* KTa0.25Nb0.75O3/KTa0.75Nb0.25O3 on LaScO3(001): an ML model of a dielectric-dependent hybrid + spin-orbit coupling (remark: this method failed a lab check) electron barrier from the first layer into the second 0.32 eV
* amorphous yttrium tantalum silicon titanium oxide (Ta/(Y+Ta+Si+Ti) = 0.31, Si/(Y+Ta+Si+Ti) = 0.15, Ti/(Y+Ta+Si+Ti) = 0.06): ML-DFT-r2SCAN (remark: a learned potential made the glass) formation energy -3.33 eV/atom
* Ca2LaFe3O8 [Pmc21]: ML-DFT-HSE06 electronic permittivity 4.77
* NiSc4N3 [P63/mmc]: ML-DFT-r2SCAN plasma frequency 3.06 eV
* SrGeOsO6 [C2]: ML-DFT-HSE06 electronic permittivity 4.23
* amorphous aluminum silicon tantalum oxide (Si/(Al+Si+Ta) = 0.28, Ta/(Al+Si+Ta) = 0.19): ML-DFT-r2SCAN (remark: a learned potential made the glass) formation energy -3.02 eV/atom
* amorphous silicon lanthanum yttrium oxide (La/(Si+La+Y) = 0.16, Y/(Si+La+Y) = 0.04): ML-DFT-HSE06 (remark: a learned potential made the glass) estimated gap with tail states 5.87 eV
* BaCaCl4F16 [I-4]: ML-r²SCAN+rVV10 hole mass 23.2 m_e
* SrMg(TeO3)2 [Pnma]: ML-DFT-r2SCAN shear modulus 27.0 GPa
* ZrNb2 [Fd-3m]: ML-DFT-PBEsol energy of formation 0.05 eV/atom
* GaCu3(OH)6Cl3 [P-3m1], at 300 K: ML-DFT-r2SCAN isotopically pure lattice thermal conductivity 3.13 W/(m K)
* Sc25GaO39 [P1], H on O's site, in the growth that favours it most: ML-r²SCAN with HSE06 band edges (remark: further charges may be stable) formation energy with Fermi level in mid gap 0.93 eV
* Na (110) bonded to NaTaO3 (010) (orthorhombic perovskite structure): ML-r²SCAN+rVV10 (remark: this method failed a lab check) work of separation 0.58 J/m²
* GdMn2Nb5Sn2 [Pma2]: ML-DFT-r2SCAN bulk modulus 120 GPa
* Hf24Mg8AgPd3 [P63/m]: ML-DFT-r2SCAN estimated band gap 0.00 eV
* Zr2AuAl2 [P4/mbm]: ML-DFT-r2SCAN phonon-limited resistivity at 300 K 50 μΩ cm
* monolayer arsenene contacted by Cu (111): ML-r²SCAN+rVV10 with HSE06 band edges (remark: this method failed a lab check) electron barrier 0.65 eV
* HfIr3 on top of Si (001), with P segregated at the interface: ML-r²SCAN with HSE06 band edges (remark: this method failed a lab check) electron barrier 0.47 eV
* amorphous silicon magnesium lanthanum oxide (Mg/(Si+Mg+La) = 0.33, La/(Si+Mg+La) = 0.17): ML-r²SCAN+rVV10 (remark: a learned potential made the glass) Young's modulus 87 GPa
* amorphous Ge12Sb10Te62Se16: ML-r²SCAN+rVV10 (remark: a learned potential made the glass) formation energy 0.02 eV/atom
* Rb3TlIn4Hg4Se12 [P21/c], temperature: 300: ML-DFT-r2SCAN mean lattice thermal conductivity with one isotope of each element at 300 K by the Boltzmann equation in r2SCAN 0.240 W/(m K)
* AgSrB3S6(0 0 1) surface [Cc]: ML-r²SCAN+rVV10 surface energy 0.33 J/m2
* ScSbO4 [C2/m]: ML-r²SCAN+rVV10 energy of formation -2.57 eV/atom
* SiGe (46.875% Ge)/SiGe (53.125% Ge) heterojunction on Si0.75Ge0.25(001): ML-HSE06 + spin-orbit coupling (remark: this method failed a lab check) electron barrier from the first layer into the second 0.03 eV